monolayer WSSe (S side down) on PdBi2; ML-r²SCAN+rVV10 with HSE06 band edges (remark: this method failed a lab check); Schottky barrier height for electrons: 0.26 eV
monolayer SnO on RuO2(110); ML-r²SCAN+rVV10 with HSE06 band edges (remark: this method failed a lab check); Schottky barrier height for electrons: 2.32 eV
1L-ZrS$_{3}$ on a gold (100) electrode; ML-r²SCAN+rVV10 with HSE06 band edges (remark: this method failed a lab check); Schottky barrier height for electrons: 0.17 eV
monolayer HfS2 on In(101); ML-r²SCAN+rVV10 with HSE06 band edges (remark: this method failed a lab check); Schottky barrier height for electrons: 0.24 eV
1L-MoSSe (S side down) on a niobium nitride (100) electrode; ML-r²SCAN+rVV10 with HSE06 band edges (remark: this method failed a lab check); Schottky barrier height for electrons: 0.31 eV
1L-PdSe$_{2}$ on a cobalt (10-10) electrode; ML-r²SCAN+rVV10 with HSE06 band edges (remark: this method failed a lab check); Schottky barrier height for electrons: 1.11 eV
1L-GaTe on a nickel disilicide (110) electrode; ML-r²SCAN+rVV10 with HSE06 band edges (remark: this method failed a lab check); Schottky barrier height for electrons: 0.86 eV
1L-TiS$_{3}$ on a niobium carbide (100) electrode; ML-r²SCAN+rVV10 with HSE06 band edges (remark: this method failed a lab check); Schottky barrier height for electrons: 0.11 eV
1L-SnS on an AuIn$_{2}$ (111) electrode; ML-r²SCAN+rVV10 with HSE06 band edges (remark: this method failed a lab check); Schottky barrier height for electrons: 0.83 eV
1L-ZrS$_{3}$ on a cadmium (10-10) electrode; ML-r²SCAN+rVV10 with HSE06 band edges (remark: this method failed a lab check); Schottky barrier height for electrons: 0.05 eV
1L-GeSe on a zirconium carbide (100) electrode; ML-r²SCAN+rVV10 with HSE06 band edges (remark: this method failed a lab check); Schottky barrier height for electrons: 1.08 eV
monolayer BiOCl on RuO2(110); ML-r²SCAN+rVV10 with HSE06 band edges (remark: this method failed a lab check); Schottky barrier height for electrons: 0.52 eV
1L-WS$_{2}$ on a molybdenum (111) electrode; ML-r²SCAN+rVV10 with HSE06 band edges (remark: this method failed a lab check); Schottky barrier height for electrons: 0.67 eV
1L-WS$_{2}$ on a ruthenium (10-11) electrode; ML-r²SCAN+rVV10 with HSE06 band edges (remark: this method failed a lab check); Schottky barrier height for electrons: 0.87 eV
monolayer GaTe on Ru(10-10); ML-r²SCAN+rVV10 with HSE06 band edges (remark: this method failed a lab check); Schottky barrier height for electrons: 0.83 eV
1L-PbI$_{2}$ on a nickel disilicide (111) electrode; ML-r²SCAN+rVV10 with HSE06 band edges (remark: this method failed a lab check); Schottky barrier height for electrons: 0.23 eV